Ba3Hf2MgF16 [Cm] by ML-r2SCAN+rVV10 -> effective mass of a hole (m*_h) 17.4 m_0
amorphous Al0.51Si0.27Ti0.22O1.75 by ML-r2SCAN+rVV10 (remark: a learned potential made the glass) -> Young's modulus of elasticity 112 GPa
Na3Ti6Bi5PbO22 [Pmc21] by ML-r²SCAN -> estimated electronic band gap 2.61 eV
LaAcO2Se [I4mm] by ML-r²SCAN -> E_f -3.38 eV atom⁻¹
YHfCo2Zn [Imm2] by ML-r²SCAN -> G 42.2 GPa
amorphous Sn54Al46 oxide by ML-r2SCAN with HSE06's shift (remark: a learned potential made the glass; this method failed a lab check) -> estimated Tauc optical gap 3.01 eV
NiPt3Ge2 [Ibam], (130)-oriented surface by ML-r²SCAN -> electron work function 4.99 eV
RhCu2Be6 [Imma], V_Be^{0}, Be-rich by ML-r2SCAN+rVV10 -> defect formation enthalpy ΔH_f 1.29 eV
Zr [P6/mmm], dilute Al impurity by ML-r²SCAN -> enthalpy of dissolution of the solute from its elemental form -0.75 eV
amorphous Ga0.51La0.49O1.5 by ML-r2SCAN with HSE06's shift (remark: a learned potential made the glass; this method failed a lab check) -> estimated Tauc optical gap 4.67 eV
In0.1875Al0.125Ga0.6875As/Zn0.4375Cd0.125Mg0.4375Se on a (001) Zn0.25Cd0.75Se substrate by ML-HSE06+SOC (remark: this method failed a lab check) -> valence band discontinuity ΔE_v (positive if higher in the first layer) 1.23 eV
amorphous Zn0.48W0.33Si0.19O1.85 by ML-r2SCAN+rVV10 (remark: a learned potential made the glass) -> formation energy -2.17 eV atom⁻¹
gallium arsenide/silicon on a (001) GaAs substrate by ML-HSE06+SOC (remark: this method failed a lab check) -> valence band discontinuity ΔE_v (positive if higher in the first layer) 0.10 eV
TiRh2Pt [P4/mmm] by ML-r²SCAN -> G 150 GPa
magnesium oxide (001)/rhodium (001) interface by ML-r2SCAN+rVV10 with HSE06 band edges -> electron barrier height 3.75 eV
PtAl [R-3m], (0001)-oriented surface by ML-r²SCAN -> surface formation energy 1.60 J m⁻²
Ti6Al3Ga2Cu3 [P-42c] by ML-r²SCAN -> estimated electronic band gap 0.00 eV
amorphous Sn0.52Se0.48 by ML-r2SCAN+rVV10 (remark: a learned potential made the glass) -> Young's modulus of elasticity 28.1 GPa
Ba4Sr4GaAgIr [Cmm2] by ML-r2SCAN+rVV10 -> E_f -0.17 eV atom⁻¹
RaCO3 [Pmmn], (001)-oriented surface by ML-r²SCAN -> ionization potential 4.69 eV
Ba(110) on PbWO4(101) (scheelite structure) by ML-r2SCAN+rVV10 (remark: this method failed a lab check) -> work of separation 1.40 J m⁻²
Cr10H12La4O5S [P1] by ML-r2SCAN+rVV10 -> effective mass of a hole (m*_h) 9.9 m_0
Ba5InTe6 [C2/m] by ML-r2SCAN+rVV10, quasi-harmonic to first order -> mean linear thermal expansion coefficient at 300 K from r2SCAN 15.5 ppm/K
C6H8NO3P [P21] by ML-r2SCAN+rVV10 -> CBM effective mass 4.9 m_0